Estimates from a network trained on simulations for real and hypothetical materials

Formula	Symmetry	Functional	Isochoric specific heat at 298 K [J/(g K)]
La2 N3 Ti1	C2/c	ML-DFT (r2SCAN)	0.336